film of RbLaO$_2$(10$\bar{1}$1) on SrNiF$_6$(11$\bar{2}$0) by ML-r2SCAN+rVV10 (remark: this method failed a lab check) => work of separation 1.07 J/m²
film of PdSb$_2$(111) on hexagonal C(0001), lattice match 2 by ML-r2SCAN+rVV10 (remark: this method failed a lab check) => work of separation 0.42 J/m²
film of LiTa$_3$O$_8$(110) on cubic CdSe(110) by ML-r2SCAN+rVV10 (remark: this method failed a lab check) => work of separation 0.42 J/m²
Fm-3m DyH2(111) on R-3c Al2O3(0001), fit 2 by ML-r2SCAN+rVV10 (remark: this method failed a lab check) => work of separation 1.35 J/m²
film of Cs$_2$PtC$_2$(10$\bar{1}$0) on CuInS$_2$(103) by ML-r2SCAN+rVV10 (remark: this method failed a lab check) => work of separation 0.56 J/m²
film of SnNb$_2$O$_6$(100) on Ba$_2$SnO$_4$(001) by ML-r2SCAN+rVV10 (remark: this method failed a lab check) => work of separation 0.79 J/m²
film of Sb$_2$Te(0001) on RbHoS$_2$(10$\bar{1}$4) by ML-r2SCAN+rVV10 (remark: this method failed a lab check) => work of separation 0.32 J/m²
Pnma NiSi(001) on Pnma CaTiO3(010) by ML-r2SCAN+rVV10 (remark: this method failed a lab check) => work of separation 1.81 J/m²
Cmce BaB2Se6(001) on R-3c AlF3(01-12) by ML-r2SCAN+rVV10 (remark: this method failed a lab check) => work of separation 0.34 J/m²
P63/mmc Ta2AlC(0001) on Fd-3m La2Zr2O7(110) by ML-r2SCAN+rVV10 (remark: this method failed a lab check) => work of separation 1.32 J/m²
film of Ti$_5$Si$_4$(001) on Ta$_3$N$_5$(001) by ML-r2SCAN+rVV10 (remark: this method failed a lab check) => work of separation 3.31 J/m²
film of BaB$_2$Se$_6$(001) on PbS(100) by ML-r2SCAN+rVV10 (remark: this method failed a lab check) => work of separation 0.30 J/m²
film of TaMoN(001) on Ba$_3$P$_4$(100) by ML-r2SCAN+rVV10 (remark: this method failed a lab check) => work of separation 1.06 J/m²
P63/mmc Ti(0001) on P63mc CdS(11-20), fit 4 by ML-r2SCAN+rVV10 (remark: this method failed a lab check) => work of separation 2.59 J/m²
film of Ba$_2$ZnN$_2$(110) on AlInAs$_2$(100) [zincblende (110)] by ML-r2SCAN+rVV10 (remark: this method failed a lab check) => work of separation 1.16 J/m²
film of InSe(0001) [P6$_3$/mmc] on Zr(0001) by ML-r2SCAN+rVV10 (remark: this method failed a lab check) => work of separation 2.41 J/m²
film of CrB(111) on TcP$_3$(100) by ML-r2SCAN+rVV10 (remark: this method failed a lab check) => work of separation 2.87 J/m²
F-43m ScNiBi(110) on I-42d CuInSe2(110) by ML-r2SCAN+rVV10 (remark: this method failed a lab check) => work of separation 1.50 J/m²
R-3m RbSmS2(10-14) on Pbcn FeAl3Si2(100) by ML-r2SCAN+rVV10 (remark: this method failed a lab check) => work of separation 0.93 J/m²
film of Ti$_5$Al$_2$C$_3$(0001) on NiS(11$\bar{2}$0) by ML-r2SCAN+rVV10 (remark: this method failed a lab check) => work of separation 4.42 J/m²
Fm-3m Cu(100) on I4/m Nb5Se4(110) by ML-r2SCAN+rVV10 (remark: this method failed a lab check) => work of separation 1.64 J/m²
Fm-3m Pt(100) on Fm-3m NiO(100) by ML-r2SCAN+rVV10 (remark: this method failed a lab check) => work of separation 1.78 J/m²
film of body-centered cubic W(110) on KInTe$_2$(100) by ML-r2SCAN+rVV10 (remark: this method failed a lab check) => work of separation 1.87 J/m²
film of K(100) on SrHCl(001) by ML-r2SCAN+rVV10 (remark: this method failed a lab check) => work of separation 0.12 J/m²
film of BaCu$_2$S$_2$(001) on hexagonal MoS$_2$(0001) by ML-r2SCAN+rVV10 (remark: this method failed a lab check) => work of separation 0.55 J/m²
film of Sb$_2$Se$_3$(100) on Nb$_3$Si$_2$(100), lattice match 3 by ML-r2SCAN+rVV10 (remark: this method failed a lab check) => work of separation 2.37 J/m²
P4/nmm LaOCl(001) on Pm-3m Po(100) by ML-r2SCAN+rVV10 (remark: this method failed a lab check) => work of separation 0.28 J/m²
film of Cs$_2$PbCl$_6$(111) on Ge(110) by ML-r2SCAN+rVV10 (remark: this method failed a lab check) => work of separation 1.10 J/m²
Cmcm TlI(001) on P63mc AlN(0001)B, fit 3 by ML-r2SCAN+rVV10 (remark: this method failed a lab check) => work of separation 1.05 J/m²
film of AlB$_2$(10$\bar{1}$2) on orthorhombic perovskite BaTiO$_3$(010), lattice match 3 by ML-r2SCAN+rVV10 (remark: this method failed a lab check) => work of separation 1.64 J/m²
film of TiO(20$\bar{1}$) on CdP$_2$(010), lattice match 2 by ML-r2SCAN+rVV10 (remark: this method failed a lab check) => work of separation 1.44 J/m²
Fm-3m TaN(100) on Cmcm CsCuO(010), fit 4 by ML-r2SCAN+rVV10 (remark: this method failed a lab check) => work of separation 0.40 J/m²